Surrogate-model predictions

{"formula": "B-ended aluminium diboride-structured TiB2(0001)–Ag(001) interface", "xc": "estimated r²SCAN+rVV10", "remark": "this method has passed no lab check, and failed one on pairs that react", "interface separation energy [J/m²]": 2.82}
{"formula": "P63/mmc AuSn(10-10) on Pm-3m Ti3InN(100)", "xc": "estimated r²SCAN+rVV10", "work of separation per unit area [J/m²]": 2.29}